Estimated by a model fitted to DFT

Calculations on Pd(110)/Mo(110) with ML-r²SCAN+rVV10 yield an ideal work of separation (W_sep) of 4.9 J/m2.

Calculations on MoSi₂(001)/Rb₂TeCl₆(100) with ML-r²SCAN+rVV10 (remark: this method failed a lab check: work of separation) yield an ideal work of separation (W_sep) of 0.4 J/m2.

With ML-r²SCAN+rVV10, we obtain for HoTl(111)/Sr₃P₂O₈(0001) (remark: this method failed a lab check: work of separation) an ideal work of separation (W_sep) of 1.4 J/m2.

Calculations on Pd₂Ge(101̄0)/cubic TaN(100) with ML-r²SCAN+rVV10 yield an ideal work of separation (W_sep) of 2.4 J/m2.

With ML-r²SCAN+rVV10, we obtain for FeAl₃Si₂(110)/TlBiTe₂(011̄2) (remark: this method failed a lab check: work of separation) an ideal work of separation (W_sep) of 1 J/m2.

Calculations on orthorhombic CaSnO₃(001)/hexagonal Si₃N₄(101̄0) with ML-r²SCAN+rVV10 yield an ideal work of separation (W_sep) of 2.3 J/m2.

Calculations on ThSe(100)/BaZrN₂(001) with ML-r²SCAN+rVV10 (remark: this method failed a lab check: work of separation) yield an ideal work of separation (W_sep) of 1.2 J/m2.

With ML-r²SCAN+rVV10, we obtain for Ir₃Ge₇(110)/RbPrSe₂(101̄4) (remark: this method failed a lab check: work of separation) an ideal work of separation (W_sep) of 0.9 J/m2.

With ML-r²SCAN+rVV10, we obtain for Tm(101̄0)/CoGe(110) an ideal work of separation (W_sep) of 3.6 J/m2.

With ML-r²SCAN+rVV10, we obtain for Sc₄C₃(100)/In₂O₃(100) an ideal work of separation (W_sep) of 3.5 J/m2.

With ML-r²SCAN+rVV10, we obtain for P63/mmc AlTi4N3(0001) on P-3m1 Ta2C(0001) an ideal work of separation (W_sep) of 5.9 J/m2.

With ML-r²SCAN+rVV10, we obtain for Be(0001) on TaSi2(10−11) (C40 structure) (remark: this method has passed no lab check, and failed one on pairs that react) a separation work of 3.1 J/m2.